Estimates, from a fitted model

Columns: ML-estimated band gap [eV]; ML-estimated shear modulus [GPa]; ML-estimated formation enthalpy [eV per atom]; ML-estimated bulk modulus B [GPa]
Si1.9Ge0.1O3 is 5.05, 29.9, -2.74, 42.0
TiTe0.4S2.6 is 0.82, 24.0, -1.16, 44.3
Ag0.6Li2.4SbS3 is 2.19, 13.9, -0.88, 32.4
K6Bi4O9 is 2.67, 15.5, -1.50, 28.3
GaAs0.97N0.03 is 1.25, 46.9, -0.39, 75
Eu2S3 is 1.69, 33.7, -2.18, 81
Sn0.3Pb0.7O is 1.56, 19.0, -1.30, 24.9
DyNCl is 2.96, 36.4, -2.07, 62
HfV2H6O10 is 3.19, 22.0, -1.93, 37.4
Ga1.7Cu0.2Se2.8 is 1.87, 23.1, -0.73, 44.7
CsCeNb2Tl6S10 is 1.74, 12.0, -0.98, 26.8
Ca2MnO3 is 3.72, 74, -2.87, 119
Ba3Ti2Pb2O6F6 is 3.46, 29.3, -3.21, 67
Ce2BrON3 is 2.28, 34.6, -1.97, 64
Yb3SbO7 is 3.89, 79, -3.16, 166
Ca2KTa3O10 is 3.91, 66, -3.14, 100